At the ML-r2SCAN+rVV10 with HSE06 band edges level, the lithium chloride (100)/trigonal silica(01-11) heterojunction shows a valence band offset of LiCl with respect to SiO2 of 1.18 eV.
At the ML-r2SCAN+rVV10 with HSE06 band edges level, the barium zincate (01-12)/bismuth telluride (0001) heterojunction, coincidence cell 2 shows a valence band offset of BaZnO2 with respect to Bi2Te3 of -1.17 eV.
According to ML-r2SCAN+rVV10 with HSE06 band edges, I41/amd SrCu2O2(100) on Pnnm RuAs2(010), fit 2 has a valence band offset of SrCu2O2 with respect to RuAs2 of -0.16 eV.
At the ML-r2SCAN+rVV10 with HSE06 band edges level, the La2TiO5(100)/lithium peroxide (11-20) heterojunction shows a valence band offset of La2TiO5 with respect to LiO of -0.07 eV.
According to ML-r2SCAN+rVV10 with HSE06 band edges, R-3m CuAlO2(01-12) on Fm-3m PbSe(110) has a valence band offset of CuAlO2 with respect to PbSe of -0.96 eV.
According to ML-r2SCAN+rVV10 with HSE06 band edges, the potassium hexachlorostannate (110)/CaGa2As2(11-20) heterojunction has a valence band offset of K2SnCl6 with respect to CaGa2As2 of -4.05 eV.
At the ML-r2SCAN+rVV10 with HSE06 band edges level, the hexagonal boron nitride (0001)/ScPtSb(110) heterojunction shows a valence band offset of BN with respect to ScPtSb of -3.51 eV.
At the ML-r2SCAN+rVV10 with HSE06 band edges level, the InGaP2(001) [zincblende (100)]/tin monoxide (001) heterojunction shows a valence band offset of InGaP2 with respect to SnO of -0.14 eV.